Approximate values from a learned model for real and hypothetical materials (not simulated directly):

Compound; Symmetry; Case; Theory; Remark; Result
CH6N2; P2_1/c; -; ML-r2SCAN; -; hole effective mass 3.6 m_0
PPdPt5Sr4(001) surface; Amm2; -; ML-RPBE; -; oxygen adsorption energy calculated with the RPBE functional -0.06 eV
Ba0.5Pb0.5Hf0.75Ti0.25O3/KTaO3 heterojunction (substrate: SrHf0.25Ti0.75O3(001)); -; -; an ML model of a dielectric-dependent hybrid + SOC; this method failed a lab check; VBM of Ba0.5Pb0.5Hf0.75Ti0.25O3 relative to KTaO3 0.87 eV
BaZnGaF7; P21/c; O on F's site; ML-HSE06; further charges may be stable; (0/+1) CTL above the VBM 1.00 eV
Ru (0001)/Sr2TiO4 (001) (K2NiF4 structure) interface; -; -; ML-r2SCAN+rVV10 with HSE06 band edges; -; ΦBn 0.83 eV
amorphous AgCN (atomic ratio Ag:C:N = 25:70:5, ρ = 2.732 g/cm³); -; -; ML-r2SCAN+rVV10; a learned potential made the glass; Young's modulus of elasticity 272 GPa
P63/mmc Tm(0001) on Pnma LaYO3(100); -; -; ML-r2SCAN+rVV10; this method failed a lab check; work per unit area to separate the interface into two free surfaces 1.90 J/m^2
CuHfO5Ti; P2_12_12_1; -; ML-r2SCAN and HSE06; -; ε(0) 21.9